ML-r²SCAN predicts that MoMn4Zn (F-43m) has a spin polarisation of current of -6 %. ML-r²SCAN predicts that Cr2NiPt5 (Pbam) has a spin polarisation of current of 31 %. ML-r²SCAN predicts that Cu2MnAg (Fm-3m) has a spin polarisation of current of 46 %. ML-r²SCAN gives U3Co12Si (C2/m) a spin polarisation of current of 18 %.